Surrogate-model predictions

| compound | space group | case | functional | result |
|---|---|---|---|---|
| zircon (ZrSiO₄) | - | complex of an In atom occupying a Zr lattice site and the Cu interstitial (In_Zr–Cuᵢ) | ML-predicted DFT-HSE06 | association energy (isolated defects minus complex) for neutral pair from neutral constituents 5.86 eV |
| InP | - | complex of a C atom occupying a P lattice site and a Te atom occupying a P lattice site (CP–TeP) | estimated DFT-HSE06 | association energy (isolated defects minus complex) for neutral pair from neutral constituents 1.73 eV |
| cubic diamond (C) | - | complex of a substitutional B impurity and a substitutional F impurity (BC–FC) | ML-predicted DFT-HSE06 | association energy (isolated defects minus complex) for (B_C–F_C) (q = +1) from B_C (q = -1) + F_C (q = +2) 4.2 eV |
| rutile SnO₂ | P4₂/mnm | complex of a Li atom occupying a Sn lattice site and a Zn atom occupying a Sn lattice site (LiSn–ZnSn) | surrogate DFT-HSE06 | association energy (isolated defects minus complex) for (Li_Sn–Zn_Sn) (q = -1) from Li_Sn (q = -1) + Zn_Sn (q = 0) 1.71 eV |
| 4H-SiC | P63mc | Al on Si's site next to Al on Si's site | estimated DFT-HSE06 | association energy (isolated defects minus complex) for Fermi energy at mid-gap -0.52 eV |
| ordered Hf₀.₅Zr₀.₅O₂ | Pc | complex of a La atom occupying a Zr lattice site and a Mn atom occupying a Hf lattice site (LaZr–MnHf), ordered alloy phase | estimated DFT-HSE06 | association energy (isolated defects minus complex) for (La_Zr–Mn_Hf) (q = +2) from La_Zr (q = 0) + Mn_Hf (q = +2) 0.58 eV |
| β-Ga2O3 | C2/m | interstitial H next to interstitial Mn | ML-DFT-HSE06 | association energy (isolated defects minus complex) for neutral pair from neutral constituents 0.23 eV |
| GaN | - | complex of a Ge atom occupying a Ga lattice site and the Cu interstitial (Ge_Ga–Cuᵢ) | estimated DFT-HSE06 | association energy (isolated defects minus complex) for neutral pair from neutral constituents 0.88 eV |
| hexagonal La2O3 | P-3m1 | C on La's site next to Nb on La's site | ML-estimated DFT-HSE06 | association energy (isolated defects minus complex) for (C_La–Nb_La) (q = +1) from C_La (q = +1) + Nb_La (q = 0) 1.07 eV |
| bixbyite In₂O₃ | Ia3̄ | complex of a Cu atom occupying an In lattice site and antisite O on the In sublattice (CuIn–OIn) | ML-predicted DFT-HSE06 | association energy (isolated defects minus complex) for (Cu_In–O_In) (q = +2) from Cu_In (q = 0) + O_In (q = +2) 0.97 eV |
| sapphire (Al₂O₃) | - | complex of a P atom occupying an Al lattice site and a Si atom occupying an Al lattice site (PAl–SiAl) | ML-predicted DFT-HSE06 | association energy (isolated defects minus complex) for (P_Al–Si_Al) (q = -1) from P_Al (q = -2) + Si_Al (q = +1) 1.28 eV |
| MgO | - | complex of a Br atom occupying an O lattice site and the Cl interstitial (Br_O–Clᵢ) | ML-DFT-HSE06 | association energy (isolated defects minus complex) for Fermi energy at the valence band edge -0.27 eV |
| zircon-type HfSiO₄ | - | complex of a B atom occupying a Hf lattice site and a Zn atom occupying a Hf lattice site (BHf–ZnHf) | ML-predicted DFT-HSE06 | association energy (isolated defects minus complex) for (B_Hf–Zn_Hf) (q = 0) from B_Hf (q = 0) + Zn_Hf (q = 0) 1.15 eV |
| β-Si3N4 | P63/m | Be on Si's site next to In on Si's site | surrogate DFT-HSE06 | association energy (isolated defects minus complex) for (Be_Si–In_Si) (q = 0) from Be_Si (q = 0) + In_Si (q = 0) 1.01 eV |
| Ge | - | complex of a substitutional Be impurity and the F interstitial (Be_Ge–Fᵢ) | ML-predicted DFT-HSE06 | association energy (isolated defects minus complex) for (Be_Ge–Fᵢ) (q = -1) from Be_Ge (q = -2) + Fᵢ (q = +1) 1.25 eV |
| GaAs | - | complex of the C interstitial and the H interstitial (Cᵢ–Hᵢ) | estimated DFT-HSE06 | association energy (isolated defects minus complex) for neutral pair from neutral constituents 2.15 eV |
| baddeleyite-type HfO₂ | - | complex of the Co interstitial and the O self-interstitial (Coᵢ–Oᵢ) | surrogate DFT-HSE06 | association energy (isolated defects minus complex) for (Coᵢ–Oᵢ) (q = +2) from Coᵢ (q = +2) + Oᵢ (q = 0) 0.24 eV |
| alpha-quartz SiO₂ | - | complex of a B atom occupying a Si lattice site and the Cu interstitial (B_Si–Cuᵢ) | ML-predicted DFT-HSE06 | association energy (isolated defects minus complex) for Fermi energy at mid-gap 1.67 eV |
| zinc-blende ZnSe | F-43m | Al on Zn's site next to C on Zn's site | ML-DFT-HSE06 | association energy (isolated defects minus complex) for (Al_Zn–C_Zn) (q = +3) from Al_Zn (q = +1) + C_Zn (q = +2) -0.47 eV |
| h-BN | P6₃/mmc | complex of a F atom occupying a N lattice site and the Cr interstitial (F_N–Crᵢ) | estimated DFT-HSE06 | association energy (isolated defects minus complex) for (F_N–Crᵢ) (q = +1) from F_N (q = 0) + Crᵢ (q = +1) 1.66 eV |
| diamond cubic Si | Fd-3m | Ag on Si's site next to Bi on Si's site | ML-DFT-HSE06 | association energy (isolated defects minus complex) for (Ag_Si–Bi_Si) (q = 0) from Ag_Si (q = -1) + Bi_Si (q = +1) 0.84 eV |
| rutile (TiO₂) | - | complex of an O vacancy defect and the C interstitial (v_O–Cᵢ) | estimated DFT-HSE06 | association energy (isolated defects minus complex) for (v_O–Cᵢ) (q = +6) from v_O (q = +2) + Cᵢ (q = +4) 0.19 eV |
| ZnGaInO₄ | P2/m | complex of a W atom occupying an In lattice site and the vanadium interstitial, ordered alloy phase | ML-DFT-HSE06 | association energy (isolated defects minus complex) for (W_In–vanadiumᵢ) (q = +6) from W_In (q = +3) + vanadiumᵢ (q = +3) -1.91 eV |
| alpha-quartz GeO2 | P3121 | C on Ge's site next to interstitial vanadium (V, which isn't a vacancy) | estimated DFT-HSE06 | association energy (isolated defects minus complex) for Fermi energy at mid-gap 1.32 eV |